Machine-learning estimates, not calculations

At the ML-predicted r2SCAN+rVV10 level, holmium nitride (100) on top of GeAsSe(001) shows an interfacial work of separation of 0.45 J/m^2. According to ML-predicted r2SCAN+rVV10, LaRh2(111) on top of hexagonal molybdenum ditelluride (0001) (remark: this method failed a lab check: work of separation) has an interfacial work of separation of 1.25 J/m^2. At the ML-predicted r2SCAN+rVV10 level, barium tungstate (112) on top of SrTiN2(001) shows an interfacial work of separation of 0.76 J/m^2. According to ML-predicted r2SCAN+rVV10, Co2FeSi(111) on top of lanthanum niobate (110) (remark: this method failed a lab check: work of separation) has an interfacial work of separation of 1.35 J/m^2. At the ML-predicted r2SCAN+rVV10 level, the interface between niobium(110) and silica(110) (rutile type) (remark: this method failed a lab check: a work of adhesion's change between two substrates) shows an interfacial work of separation of 1.76 J/m^2. At the ML-predicted r2SCAN+rVV10 level, NdGa2(10-12) on top of Cu2HgSiTe4(110) (remark: this method failed a lab check: work of separation) shows an interfacial work of separation of 1.79 J/m^2. According to ML-predicted r2SCAN+rVV10, Fd-3m NdPt2(110) on Fd-3m La2Zr2O7(110) (remark: this method failed a lab check: work of separation) has an interfacial work of separation of 1.33 J/m^2. According to ML-predicted r2SCAN+rVV10, copper germanium telluride (010) on top of Mo5Ge3(110) has an interfacial work of separation of 2.15 J/m^2. According to ML-predicted r2SCAN+rVV10, titanium nitride (100) on top of iron monosilicide (110) (remark: this method failed a lab check: work of separation) has an interfacial work of separation of 2.04 J/m^2. According to ML-predicted r2SCAN+rVV10, indium(101) on top of BaMg2As2(0001) (remark: this method failed a lab check: work of separation) has an interfacial work of separation of 0.78 J/m^2. At the ML-predicted r2SCAN+rVV10 level, triclinic HZO(001) [baddeleyite (001)] on top of praseodymium nitride (100) shows an interfacial work of separation of 1.87 J/m^2. At the ML-predicted r2SCAN+rVV10 level, titanium diboride (0001) on top of TbNiSb(100) (remark: this method failed a lab check: work of separation) shows an interfacial work of separation of 3.29 J/m^2. According to ML-predicted r2SCAN+rVV10, sodium phosphide (0001) on top of indium germanate (010) has an interfacial work of separation of 1.96 J/m^2. According to ML-predicted r2SCAN+rVV10, F-43m TiPtGe(110) on P63/mmc CaIn2P2(10-10) has an interfacial work of separation of 1.68 J/m^2. At the ML-predicted r2SCAN+rVV10 level, Im-3m Nb(110) on Fm-3m Na2O(111) (remark: this method failed a lab check: work of separation) shows an interfacial work of separation of 0.42 J/m^2. According to ML-predicted r2SCAN+rVV10, Cu3Al(021) on top of FeCo(110) has an interfacial work of separation of 3.48 J/m^2. According to ML-predicted r2SCAN+rVV10, P6/mmm MgB2(10-11) on Cmcm BaPdS2(110) (remark: this method failed a lab check: work of separation) has an interfacial work of separation of 1.22 J/m^2. At the ML-predicted r2SCAN+rVV10 level, TiAl(101) on B-ended HfB2(0001) (aluminium diboride structure) (remark: this method has passed no lab check, and failed one on pairs that react) shows an interfacial work of separation of 5.35 J/m^2. According to ML-predicted r2SCAN+rVV10, indium niobate (110) on top of beryllium selenide (110) has an interfacial work of separation of 1.55 J/m^2. According to ML-predicted r2SCAN+rVV10, ruthenium diboride (001) on top of NbPd3(112) has an interfacial work of separation of 4.14 J/m^2. According to ML-predicted r2SCAN+rVV10, zinc telluride (110) on top of ruthenium diphosphide (101) has an interfacial work of separation of 0.95 J/m^2. According to ML-predicted r2SCAN+rVV10, the interface between ruthenium aluminide (110) and silica(001) (α-cristobalite type) (remark: this method failed a lab check: a work of adhesion's change between two substrates) has an interfacial work of separation of 1.9 J/m^2. At the ML-predicted r2SCAN+rVV10 level, PrPt2(100) on top of copper(110) shows an interfacial work of separation of 3.04 J/m^2. At the ML-predicted r2SCAN+rVV10 level, Pt(001) on RhSi(001) (FeSi structure) (remark: this method has passed no lab check, and failed one on pairs that react) shows an interfacial work of separation of 3.75 J/m^2.